These calculated values have been blurred a little, so none is exact

Within approximate hybrid DFT (HSE06), N on O's site next to N on O's site in InGaZnO4 in P2/m (an ordered alloy) is found to have a charge-state transition level (1−/2−) under the CBM of 0.66 eV.
Within approximate hybrid DFT (HSE06), Ge on Si's site next to Mg on Si's site in alpha-quartz SiO2 in P3221 is found to have a charge-state transition level (0/1−) under the CBM of 5.8 eV.
A nitrogen–oxygen defect pair (N_i–O_i) in 4H-SiC was studied in approximate hybrid DFT (HSE06) (remark: N_i–O_i can rearrange into a lower defect; at or just beyond a band edge in HSE06), where its charge-state transition level (1−/3−) under the CBM equals -0.1 eV.
C on Al's site next to Mg on Al's site in alpha-Al2O3 in R-3c was studied in approximate hybrid DFT (HSE06) (remark: C_Al–Mg_Al(-4) has rearranged away from the named sites; the host may rearrange around C_Al–Mg_Al(-4); C_Al–Mg_Al(-4) may not be converged), where its charge-state transition level (2−/4−) under the CBM equals 1.67 eV.
Within approximate hybrid DFT (HSE06), Hf on Al's site next to Zn on Al's site in wurtzite AlN in P63mc is found to have a charge-state transition level (1+/0) under the CBM of 4.68 eV.
Within approximate hybrid DFT (HSE06), an arsenic–sulfur defect pair (As_C–S_C) in cubic diamond (C) (remark: As_C–S_C(+3) may not be converged) is found to have a charge-state transition level (3+/2+) under the CBM of 4.3 eV.
A sulfur–oxygen defect pair (S_Ge–O_i) in diamond-cubic Ge in Fd-3m was studied in approximate hybrid DFT (HSE06), where its charge-state transition level (1+/0) under the CBM equals 0.53 eV.
Within approximate hybrid DFT (HSE06), a lithium–lithium defect pair (Li_Ga–Li_i) in β-Ga2O3 in C2/m (remark: the host may rearrange around Li_Ga–Li_i(+2)) is found to have a charge-state transition level (2+/1+) under the CBM of 3.55 eV.
Within approximate hybrid DFT (HSE06), a gold–gallium defect pair (Au_Si–Ga_Si) in diamond cubic Si in Fd-3m is found to have a charge-state transition level (0/1−) under the CBM of 0.51 eV.
A sulfur–vacancy defect pair (S_As–V_In) in CuAu-type In0.5Ga0.5As (ordered arrangement of the alloy atoms) was studied in approximate hybrid DFT (HSE06), where its charge-state transition level (0/1−) under the CBM equals 0.37 eV.
Within approximate hybrid DFT (HSE06), an aluminum–carbon defect pair (Al_Si–C_Si) in beta-Si3N4 is found to have a charge-state transition level (0/1−) under the CBM of 4.53 eV.
An oxygen–hydrogen defect pair (O_As–H_i) in zinc-blende AlAs in F-43m was studied in approximate hybrid DFT (HSE06), where its charge-state transition level (2+/0) under the CBM equals 1.6 eV.
S on O's site next to Ta on Hf's site in monoclinic HfO2 in P21/c was studied in approximate hybrid DFT (HSE06) (remark: S_O–Ta_Hf(+5) may not be converged; the host may rearrange around S_O–Ta_Hf(+5); a level of S_O–Ta_Hf may be missing), where its charge-state transition level (5+/3+) under the CBM equals 3.9 eV.
Within approximate hybrid DFT (HSE06), an oxygen divacancy (V_O–V_O) in wurtzite BeO is found to have a charge-state transition level (1+/0) under the CBM of 5.58 eV.